Compound & Symmetry & Case & Theory & Remark & Result \\
\hline
Si/Zn0.375Mg0.625S0.1875Se0.8125 heterostructure, (001) orientation, at the in-plane lattice constant of Al0.375Ga0.625P & - & - & ML-HSE06+SOC & this method failed a lab check & conduction band offset Ec(Zn0.375Mg0.625S0.1875Se0.8125) − Ec(Si) 0.3 eV \\
orthorhombic Rb3Na3FeF8 & Immm & temp. 300 K & ML-r²SCAN+U & - & phonon thermal conductivity of the isotopically pure crystal 1.4 W/mK \\